| Crystal | Symmetry | System | Theory | Remark | Result |
|---|---|---|---|---|---|
| Eu3Tl12P6S16O8 | C2/c, no. 15 | for T = 300 K | ML-r2SCAN+rVV10 | - | isotopically pure lattice thermal conductivity 0.41 W/(m K) |
| Ga2Se3(010) with a CaMg2Sb2(10-11) overlayer | - | - | ML-r2SCAN+rVV10 with HSE06 band edges | - | valence offset (film less substrate) 1.04 eV |
| Cd5OS4 | I-4m2, no. 119 | Na_S defect | ML-r2SCAN with HSE06 band edges | further charges may be stable | transition level above valence band (+1/0) 1.61 eV |
| YbZn4Pd2NaO8 | Pmmm, no. 47 | temperature: 300 | ML-DFT (r2SCAN) | - | mean lattice thermal conductivity with one isotope of each element at 300 K by the Boltzmann equation in r2SCAN 12.2 W/(m K) |
| TiAl/BeTe(001) | - | - | ML-DFT (r2SCAN) | - | interface energy 0.70 J/m² |
| LaZn(111)/t-HfO2(100) Schottky contact | - | - | ML-r2SCAN+rVV10 with HSE06 band edges | this method failed a lab check | electron barrier 1.60 eV |
| Cu2WS4(001) with a CaHI(001) overlayer | - | - | ML-r2SCAN+rVV10 with HSE06 band edges | - | valence offset (film less substrate) -0.25 eV |
| MgIn3Ga8Rh2 | P1 | - | ML-DFT (r2SCAN) | - | energy of formation -0.21 eV/atom |
| Al0.6875Ga0.3125As/In0.25Al0.25Ga0.5As0.5625Sb0.4375 on In0.625Al0.375As(001) | - | - | ML-HSE06 + spin-orbit coupling | this method failed a lab check | hole barrier from the first layer into the second -0.45 eV |
| Y2SbTe4 | R-3m, no. 166 | - | ML-DFT (r2SCAN) | - | energy of formation -1.13 eV/atom |
| Ti2AlC/CdZnTe2(110) | - | - | ML-r2SCAN with HSE06 band edges | this method failed a lab check | electron barrier 0.38 eV |
| Sr2BiCu2MnO8 | P4/mmm, no. 123 | - | ML-hybrid DFT (HSE06) | - | estimated band gap 0.00 eV |
| Ba10CuRu4O20 (barium copper ruthenium oxide) | I4/m, no. 87 | - | ML-DFT (r2SCAN) | - | bulk modulus 109 GPa |
| Pt3Sn/AlAs(001) | - | - | ML-DFT (r2SCAN) | - | interface energy -0.12 J/m² |
| Ag8HfS6 (silver hafnium sulfide) | R-3, no. 148 | - | ML-DFT (r2SCAN) | - | mean electron mass 0.214 m_e |
| P-3m1 La2O2Se(0001) on I41/amd HfSiO4(100) | - | - | ML-r2SCAN+rVV10 with HSE06 band edges | - | valence offset (film less substrate) 2.76 eV |
| ZnSn5N6 (zinc tin nitride) | C2/m, no. 12 | - | ML-r2SCAN, quasi-harmonic to first order | - | mean linear thermal expansion at 300 K by r2SCAN 12.0 10⁻⁶/K |
| RbCa4O5 (rubidium calcium oxide) | C2/m, no. 12 | - | ML-DFT (r2SCAN) | - | estimated band gap 0.00 eV |
| Tl3AlSe3 | P21/m | Tl on Se's site | ML-r2SCAN+rVV10 with HSE06 band edges | further charges may be stable | transition level above valence band (+1/0) 0.98 eV |
| NiMn2Se4 (nickel manganese selenide) | Fd-3m, no. 227 | - | ML-DFT (r2SCAN) | - | shear modulus 25.2 GPa |
| amorphous 81.7ZnO-18.3Ga2O3 (mol%) | - | - | ML-r2SCAN+rVV10 | a learned potential made the glass | Young's modulus 92 GPa |
| sodium dineptunate | P21/c, no. 14 | - | ML-DFT (r2SCAN) | - | bulk modulus 74 GPa |
| K3Ac3GdTlS8 | P1, no. 1 | C_S defect | ML-DD-RSH-CAM | further charges may be stable | transition level above valence band (0/-1) 2.02 eV |
| BaW3O10 (barium tungsten oxide) | P21/c, no. 14 | (100) slab, from the bulk band edges | ML-DFT (r2SCAN) | - | ionization energy 7.59 eV |
| Ca3GaN3 (calcium gallium nitride) | P21/c, no. 14 | (100) slab | ML-RPBE | - | adsorption energy of H by RPBE -0.62 eV |
| Nb8AlC4 | R-3m | - | ML-DFT (r2SCAN) | - | estimated band gap 0.00 eV |
| BaPdS2(110) with a zinc-blende BN(110) overlayer | - | - | ML-r2SCAN+rVV10 with HSE06 band edges | - | valence offset (film less substrate) -3.04 eV |
| ZnCuC8O8N12H20Cl4 | P-1 | - | ML-HSE06+D3 | - | energy of formation -0.49 eV/atom |
| ordered Hf0.25Zr0.75O2 | P1, no. 1 | N_O defect | ML-r2SCAN with HSE06 band edges | further charges may be stable | transition level above valence band (0/-1) 2.05 eV |
| Li2O(111) with a Na2S5(110) overlayer | - | - | ML-r2SCAN+rVV10 with HSE06 band edges | - | valence offset (film less substrate) 0.11 eV |
| amorphous B79Ge11P10 oxide | - | - | ML-r2SCAN with HSE06's shift | a learned potential made the glass; this method failed a lab check | estimated Tauc gap 6.59 eV |
| K-Ag-Bi compound K3Ag3Bi2 | R-3m, no. 166 | (0001) slab | ML-DFT (r2SCAN) | - | surface energy 0.23 J/m2 |